# Approximate values from a learned model for materials that may not exist

## As3P (P-4m2), As migration by the vacancy mechanism, path: the easiest
ML-r2SCAN on a learned potential's paths results
E_mig: 0.52 eV

## orthorhombic Rb2NaNbS4 (Fddd, orthorhombic), antisite niobium on the sodium sublattice
ML-DFT-HSE06 results
remark: further charges may be stable
transition level ε(0/-1) measured from the VBM: 3.41 eV

## Sr3Cd2Cu2Sb4 (P-3m1), (10-10) surface, from the bulk band edges
ML-r2SCAN+rVV10 results
valence band maximum below the vacuum level: 2.69 eV

## CdS (P63mc), Ag on Cd's site
ML-r2SCAN+rVV10 with HSE06 band edges results
remark: further charges may be stable
transition level ε(0/-1) measured from the VBM: 0.81 eV